Approximate values from a learned model for possibly hypothetical materials (not calculations).

Within ML-r2SCAN+rVV10, Sr₃Te₂O in P3̄m1 is found to have a bulk elastic modulus of 43.4 GPa.
Within ML-r2SCAN, Cd₃Mo/a-Al₂O₃ (remark: a learned potential made the glass; this method failed a lab check) is found to have an effective workfunction Φ_eff of 3.89 eV.